In place of calculations or measurements, all entries below give a machine-learned model's estimate of what the named method would yield. Some random noise has been added.

For the segregation energy (best interface site versus semiconductor bulk, negative values favour pile-up) of carbon at an interstitial site at the interface that Ge(001) forms with PtGe<sub>2</sub> (CaCl2 type) (remark: an idealized interface), estimated DFT-r2SCAN yields -2.6 eV.
For the segregation energy (dopant energy at the best interface site minus that inside the semiconductor) for interstitial vanadium at the interface of Ni<sub>3</sub>Sn<sub>4</sub> on Si(111) (remark: an idealized interface), the estimated DFT-r2SCAN value is -1.6 eV.
This section concerns an interstitial vanadium atom at an interface site in the Ca/Si(001) stack (remark: an idealized interface), whose segregation energy per dopant atom in estimated DFT-r2SCAN is -1.4 eV.
Modelling the iron interstitial at the interface that SiGe(001) forms with NiSi (remark: an idealized interface) with estimated DFT-r2SCAN, one finds that the interfacial dopant segregation energy is -2.2 eV.
Going by estimated DFT-r2SCAN, the interfacial segregation energy for an extra zirconium atom between lattice sites at the interface that Si(110) forms with LaGe (remark: an idealized interface) should be about -2.7 eV.
Going by estimated DFT-r2SCAN, the interface segregation energy (referenced to the dopant inside the semiconductor, negative if the best interface site attracts it) for the tin-on-Si substitution at the TiIr/Si(001) interface (remark: an idealized interface) should be -0.30 eV.
For bismuth at a site normally held by Ge sitting between the Yb film and the Ge(110) surface (remark: an idealized interface), we find the estimated DFT-r2SCAN dopant segregation energy (best interface site relative to the semiconductor interior, negative if the interface is preferred) to be about -2.6 eV.
The estimated DFT-r2SCAN segregation energy per atom (most stable interface position minus a position inside the semiconductor) for one scandium atom in an interstitial position at the NbPt<sub>2</sub> (relaxed from COD 1523673)/Si(110) interface (remark: an idealized interface) is about -3.0 eV.
For the segregation energy (dopant energy at the best interface site minus that inside the semiconductor) of the tantalum interstitial located at the Ge(001)/LaSi boundary (remark: an idealized interface), estimated DFT-r2SCAN yields -3.3 eV.
What does estimated DFT-r2SCAN give for the bulk-to-interface transfer energy (dopant energy at the best interface site minus that in the semiconductor) of an interface between YGe and Si(111) containing a single fluorine interstitial (remark: an idealized interface)? -1.74 eV.
Entry for one sodium atom in an interstitial position at the interface between Mg and Si(001) (remark: an idealized interface): estimated DFT-r2SCAN segregation energy (minimum dopant energy over interface sites minus its energy within the semiconductor) = -0.50 eV.
